Estimates for ideal, clean interfaces

ML-r²SCAN+rVV10 run on film of NbIr3(111) on Ta(111) finished: work of separation = 4.9 J m-2
ML-r²SCAN+rVV10 run on film of hexagonal Co(0001) on Y3TaO7(110) (remark: this method failed a lab check: work of separation) finished: work of separation = 1.5 J m-2
ML-r²SCAN+rVV10 run on film of NiSb2(010) on ScGe2(010) finished: work of separation = 1.8 J m-2
ML-r²SCAN+rVV10 run on film of NbO(100) on Rh2P(110) finished: work of separation = 3.6 J m-2